Q: What does ML-r²SCAN give for a (001)-oriented surface of hafnium chromium nitride HfCr2N (P4/nmm)?
A: The vacuum work function is 2.94 eV.

Task: estimate the ML model of the study of a defect (r2SCAN+rVV10, against HSE06's band edges, with one trapped carrier's self-interaction removed) result for a silver vacancy defect in AgCsSiTe3 (C2/m) (remark: further charges may be stable).
Answer: defect formation enthalpy at mid-gap EF under the growth conditions most favourable to the defect 0.20 eV

Q: What does ML-r2SCAN+U give for SnMnLaBaO6 (P1)?
A: The formation energy from the elements is -2.75 eV/atom.

Q: What does an ML model of the study of a defect (r2SCAN, against HSE06's band edges) give for interstitial H in ScGeSiP3 (Cm) (remark: further charges may be stable)?
A: The defect formation enthalpy at mid-gap EF under the growth conditions most favourable to the defect is 1.16 eV.

Q: What does ML-r2SCAN+rVV10 with HSE06 band edges give for CuZn (110) on LiCl (001)?
A: The Schottky barrier Φn is 4.37 eV.

Q: What does ML-r2SCAN+rVV10 give for Al3GeSbP2 (Pnma) (temperature: 300)?
A: The Tr(κL)/3 of the isotopically pure material at room temperature (BTE, r2SCAN functional) is 21.5 W m⁻¹ K⁻¹.

Q: What does ML-HSE06 on a learned potential's paths give for diffusion of interstitial fluorine in zinc fluoride ZnF2 (P42/mnm) (ion charge: -1, path: the easiest)?
A: The migration energy ΔEm is 0.05 eV.

Task: estimate the ML-DD-RSH-CAM result for strontium at the barium position in Ba2SiSe4 (P21/m) (remark: further charges may be stable).
Answer: (0/-1) level relative to the valence band maximum 3.36 eV